{"compound": "GaLiNaCsO3", "space_group": "P-1", "method": "ML-r2SCAN shifted to the HSE06 gap", "reciprocal dispersive power": 39}
{"compound": "YCe2Ag3S6", "space_group": "Pm", "method": "ML-r2SCAN shifted to the HSE06 gap", "reciprocal dispersive power": 18}
{"compound": "Si6H8Br2N4O8", "space_group": "P2_1/c", "method": "ML-r2SCAN+rVV10 shifted to the HSE06 gap", "reciprocal dispersive power": 60}
{"compound": "B15H13IN2O", "space_group": "P2_1", "method": "ML-r2SCAN+rVV10 shifted to the HSE06 gap", "reciprocal dispersive power": 26}
{"compound": "FeCsH4P4O14", "space_group": "P-1", "method": "ML-r2SCAN+U+rVV10 shifted to the HSE06 gap", "reciprocal dispersive power": 44}
{"compound": "Zr3ScBi3O12", "space_group": "Pc", "method": "ML-r2SCAN shifted to the HSE06 gap", "reciprocal dispersive power": 26}
{"compound": "ordered Mg0.5Cd0.5I2", "space_group": "C2/m", "method": "ML-r2SCAN shifted to the HSE06 gap + spin-orbit coupling", "reciprocal dispersive power": 16}
{"compound": "Tl2Rb3Br5", "space_group": "I-43m", "method": "ML-r2SCAN+rVV10 shifted to the HSE06 gap", "reciprocal dispersive power": 21}
{"compound": "Cs2RbNa3F6", "space_group": "C2/m", "method": "ML-r2SCAN shifted to the HSE06 gap", "reciprocal dispersive power": 84}
{"compound": "CdPbF6", "space_group": "R-3", "method": "ML-r2SCAN shifted to the HSE06 gap", "reciprocal dispersive power": 36}
{"compound": "YI3O9", "space_group": "Ama2", "method": "ML-r2SCAN shifted to the HSE06 gap", "reciprocal dispersive power": 28}
{"compound": "BaICl", "space_group": "P4/nmm", "method": "ML-r2SCAN+rVV10 shifted to the HSE06 gap", "reciprocal dispersive power": 31}